Calculated results with some random noise added

Calculations on a nearest-neighbor pair of N on the O site and Al substituting for Zr in monoclinic ZrO2 in P21/c with approximate HSE06 yield a +3/+2 level below the conduction band minimum of 3.85 eV.
Calculations on a nearest-neighbor pair of a Sn_Hf substitution and a La_Hf substitution in monoclinic HfO2 with approximate HSE06 yield a transition level below conduction band (-1/-3) of 1.28 eV.